formula & space group & system & functional & remark & result \\
\hline
Ca$_{16}$PoGePbO$_{20}$ & P2$_{1}$/m & - & ML-r2SCAN+rVV10 & - & estimated band gap 1.1 eV \\
ordered Mg$_{0.25}$Cd$_{0.75}$Te & P$\bar{4}$3m & In at the Cd position, growth conditions giving the lowest defect formation energy & ML-r2SCAN+rVV10 with HSE06 band edges & further charges may be stable & formation energy (E$_{F}$ = E$_{g}$/2) 0.0 eV \\
β-Al0.75In0.25GaO3/β-Al0.75Ga1.25O3 on β-AlIn0.25Ga0.75O3(010) & - & - & an ML model of a dielectric-dependent hybrid with spin–orbit coupling & this method failed a lab check & conduction-band edge of the second layer above that of the first layer 0.3 eV \\
β-Ta$_{2}$N(0001) contact on rock-salt MgO(100) & - & - & ML-r2SCAN+rVV10 with HSE06 band edges & this method failed a lab check & Schottky barrier to the conduction band 2.4 eV \\
a-Sc$_{0.47}$Si$_{0.35}$La$_{0.18}$O$_{1.675}$ & - & - & ML-DFT-r2SCAN & a learned potential made the glass & energy of formation per atom -3.4 eV per atom \\
LaRh2 on InGaP2(001) & - & - & ML-DFT-r2SCAN & - & energy per unit interface area -0.7 J m⁻² \\
ordered Hg$_{0.25}$Zn$_{0.75}$Se & Pmn2$_{1}$ & F at the Se position & an ML model of the study of a defect (r2SCAN+rVV10, against HSE06's band edges) & further charges may be stable & mid-gap defect formation energy in the most favourable chemical-potential limit 1.1 eV \\
Ti$_{7}$Ca$_{4}$SiO$_{20}$ & Cm & at a temperature of 300 K & ML-DFT-r2SCAN & - & κ$_{L}$ (isotopically pure) 2.2 W m-1 K-1 \\
NbThC$_{2}$ & Pnma & - & ML-DFT-PBEsol & - & modulus of elasticity in shear 113 GPa \\
Ga6UO12 & R-3 & - & ML-DFT-r2SCAN & - & optical permittivity ε$_{opt}$ 4.5 \\
largely disordered AlBe–a-Al$_{2}$O$_{3}$ interface & - & - & ML-DFT-r2SCAN & a learned potential made the glass & work of separation with slabs frozen at the interface geometry 2.1 J m⁻² \\
orthorhombic LaGaO$_{3}$(110) on an orthorhombic TiSi(110) substrate & - & - & ML-r2SCAN+rVV10 & this method failed a lab check & work of separation (WoS) 2.0 J m⁻² \\
F-43m GaAs(110) on Cmcm TlI(010) & - & - & ML-r2SCAN+rVV10 & this method failed a lab check & work of separation (WoS) 0.3 J m⁻² \\
single-layer ZrSe$_{2}$ supported on Cd(0001) & - & - & ML-r2SCAN+rVV10 with HSE06 band edges & this method failed a lab check & Schottky barrier to the conduction band 0.2 eV \\
Re$_{3}$Si$_{4}$Au$_{3}$ & Im$\bar{3}$m & - & ML-HSEsol & without LO-TO splitting & maximum zone-center phonon frequency (no LO-TO splitting) 432 1/cm \\
CoTlF$_{4}$ & C2/c & (11$\bar{2}$) surface, from the bulk band edges & ML-DFT-HSE06 & - & E$_{vac}$ − E$_{VBM}$ 8.1 eV \\
ZnCa$_{4}$Sr$_{5}$Se$_{10}$ & P2/m & - & ML-DFT-r2SCAN & - & modulus of elasticity in shear 30 GPa \\
As$_{2}$HW$_{2}$O$_{8}$F & P1 & - & ML-DFT-HSE06 & - & optical permittivity ε$_{opt}$ 3.8 \\
VLuGe & P$\bar{6}$2m & - & ML-DFT-PBEsol & - & estimated band gap 0.0 eV \\
Pbca ZnSb(010) on P63/mmc MoTe2(0001) & - & - & ML-r2SCAN+rVV10 with HSE06 band edges & - & valence-band edge of the film above that of the substrate 0.6 eV \\
Pm-3m MgPd(110) on R-3c ScF3(01-12) & - & - & ML-r2SCAN+rVV10 with HSE06 band edges & this method failed a lab check & Schottky barrier to the conduction band 1.7 eV \\
Fe$_{4}$HgMgO$_{8}$ & R3m & - & ML-DFT-HSE06 & - & estimated band gap 2.6 eV \\
WV$_{6}$Si & Pm$\bar{3}$ & - & ML-DFT-r2SCAN & - & modulus of elasticity in shear 91 GPa \\
W$_{4}$Sr$_{3}$ZnN$_{8}$ & R3m & - & ML-DFT-PBEsol & - & modulus of elasticity in shear 101 GPa \\
a-Ge$_{0.4}$Te$_{0.28}$S$_{0.32}$ & - & - & ML-r2SCAN with HSE06's shift & a learned potential made the glass; this method failed a lab check & estimated E$_{g}$ (Tauc) 0.8 eV \\
Na$_{2}$Hf(OH)$_{6}$ in bilayer form & - & - & ML-r2SCAN+rVV10 & this method failed a lab check & reversible work of separation per unit interface area 0.46 J m⁻² \\
crystalline AlHf–a-HfO$_{2}$ interface & - & - & ML-DFT-r2SCAN & a learned potential made the glass & work of separation with slabs frozen at the interface geometry 3.2 J m⁻² \\
CuCaAs & P6$_{3}$/mmc & (21$\bar{3}$0) surface & an ML model of the study of adsorption in HSE06 (starting from r2SCAN+rVV10's structures) & - & HSE06 adsorption energy of H -0.2 eV \\
largely disordered NiZr–a-HfSiO$_{4}$ interface & - & - & ML-DFT-r2SCAN & a learned potential made the glass & work of separation with slabs frozen at the interface geometry 2.9 J m⁻² \\
Zr & P63/mmc & dilute Ni solute & ML-DFT-r2SCAN & - & ΔH$_{sol}$ (elemental solute reference) 0.6 eV \\
Sn$_{3}$HfC$_{8}$O$_{20}$ & I$\bar{4}$m2 & - & ML-r2SCAN0 & - & estimated band gap 5.5 eV \\
cubic PbS(100) on an orthorhombic BaTiO$_{3}$(010) substrate, fit 2 & - & - & ML-r2SCAN+rVV10 with HSE06 band edges & - & valence-band edge of the film above that of the substrate 2.7 eV \\